Within ML-HSE, F substituting for S in BaB2S4 in P2_1/c, No. 14 (remark: further charges may be stable) is found to have an acceptor ionization energy (-1/0) of 2.74 eV. CuAgIn4 in I4/mcm, No. 140 was studied in ML-r²SCAN, where its plasma energy equals 6.50 eV. a (100)-oriented Cu4Ge3Te5 surface in Pc, No. 7 was studied in an ML model of the study of adsorption in HSE06 (starting from r²SCAN's structures), where its Ead of H using HSE06 equals 0.34 eV. Within ML-r²SCAN+rVV10 with HSE06 band edges, BeSe(100) (F-43m) with a Te(10-10) (P3_121) overlayer, coincidence cell 2 is found to have a band offset VBM(Te) − VBM(BeSe) of 0.73 eV. Within ML-r²SCAN+rVV10, amorphous silicon boron oxynitride (B/(Si+B) = 0.27, N/(N+O) = 0.06) (remark: a learned potential made the glass) is found to have a formation energy per atom (E_form) of -2.73 eV atom⁻¹. a (10-11)-oriented Ti5Pd4Pt surface in R-3m, No. 166 was studied in ML-r²SCAN, where its surface energy equals 1.88 J/m^2. Within ML-r²SCAN+rVV10, a-Al0.61Hf0.31Ta0.08O1.74 (remark: a learned potential made the glass) is found to have a mass density ρm of 6.06 g cm⁻³. Within ML-PBEsol + spin-orbit coupling, Zr4Sc7MoIr12 in Pmmm, No. 47 is found to have an electrical resistivity at 300 K of 18.8 μΩ-cm. Within ML-r²SCAN+rVV10, AlBiGe2Te in Imma is found to have a shear modulus of 22.5 GPa. In0.4375Al0.3125Ga0.25Sb/CdS0.375Se0.375Te0.25 on CdSe0.1875Te0.8125(001) was studied in ML-HSE06 + spin-orbit coupling (remark: this method failed a lab check), where its band offset VBM(In0.4375Al0.3125Ga0.25Sb) − VBM(CdS0.375Se0.375Te0.25) equals 0.95 eV. P63/mmc La(0001) on Fm-3m KH(100) was studied in ML-r²SCAN+rVV10 (remark: this method failed a lab check), where its work of interfacial separation equals 0.50 J/m^2. Within ML-r²SCAN, a (1-11)-oriented MgSc3Al9ZnSiO22 surface in P1, No. 1 is found to have an ionization energy of 6.56 eV. Within ML-r²SCAN+U, CsZnCrF6 in Imma, No. 74 is found to have an effective mass of electrons of 2.36 m0. Within ML-r²SCAN, a single Lu ↔ Nb site swap in Lu4Nb2O11 in P-1, No. 2 (charge: 0) is found to have a ΔE for site exchange of a nearby atom pair of 1.35 eV. Within ML-HSE, Sc6BeI12 in R-3, No. 148 is found to have a predicted Eg of 0.75 eV. a-Se0.51Nb0.3S0.19 was studied in ML-r²SCAN+rVV10 (remark: a learned potential made the glass), where its mass density ρm equals 4.63 g cm⁻³. a (10-11)-oriented LiSbS2 surface in R-3, No. 148 was studied in ML-r²SCAN, where its ionization energy equals 5.44 eV. BL HfZrS6 was studied in ML-r²SCAN+rVV10 (remark: this method failed a lab check), where its interlayer separation energy equals 0.325 J/m^2. Na substituting for La in LaTaO4 in Pnna, No. 52 was studied in an ML model of the study of a defect (r²SCAN, against HSE06's band edges) (remark: further charges may be stable), where its ΔHf of the defect at EF = E_VBM + Eg/2 in its most favorable growth limit equals 0.39 eV. Within ML-r²SCAN, a-Si0.61Mg0.33Y0.06O1.64 (remark: a learned potential made the glass) is found to have a formation energy per atom (ΔEf) of -2.98 eV atom⁻¹. La substituting for Hg in Hg2BeO3 in Cmc2_1, No. 36 was studied in ML-HSE (remark: further charges may be stable), where its trap level Et − Ev (0/+1) equals 1.03 eV. amorphous Y0.6Pr0.4O1.09N0.27 on GaN was studied in ML-r²SCAN with hybrid band edges (remark: a learned potential made the glass; this method failed a lab check; 4f levels left out), where its band offset CBM(Y0.6Pr0.4O1.09N0.27) − CBM(GaN) equals 0.94 eV. Within ML-r²SCAN, a (0001)-oriented Ni3ZnGa3 surface in R-3m, No. 166 is found to have a vacuum work function of 4.53 eV. Within ML-r²SCAN, a (11-20)-oriented LuBiO3 surface in R3c, No. 161 is found to have a surface energy of 1.02 J/m^2.